Neural-network predictions for materials that may not exist (not first-principles results)

compound  space group  theory  result
tetragonal Ta₂B(001)/PbFCl-type LaSF(001) junction  -  ML-r²SCAN+rVV10  interface dipole Δ 0.7 eV
Rb₂CeFe₂O₆  P-4m2  ML-r²SCAN+U  effective mass of holes in the a–b plane 1.8 m_0
Y₂₁Sc₃Sn₈Sb₄  Pmmn  ML-r²SCAN  absorptive part of the interband relative permittivity at 1 eV 22
RbMnO₄  Pnma  ML-r²SCAN + spin-orbit coupling  conduction band spin-splitting energy 0 meV
Au₆NiNb₅  P2/m  ML-r²SCAN  absorptive part of the interband relative permittivity at 5 eV 9
HfTi2AlN  P4/mmm  ML-r²SCAN  interband ε2 averaged over 800–2500 nm 31
Sc8AsRu2C6  P4/mbm  ML-r²SCAN  small-sphere absorption in water over the 400–700 nm range 16 μm²/μm³
ZnAgO(VO₄)  C2/c  ML-r²SCAN+U  separation between the lowest conduction band and the next one of the same spin 0.1 eV
La2SeSb3  I4/mmm  ML-r²SCAN+rVV10  optical reflectivity R at 550 nm 36 %
RuP4  P21/c  ML-HSE06  birefringence 0.14
Li₆SnGe₂O₉  I4/m  ML-HSE06  reflectance in the transparent region below the gap 0.08
ScGaAl₂S₆  C2/c  ML-r²SCAN+rVV10 and r²SCAN  strongest IR peak position 402 1/cm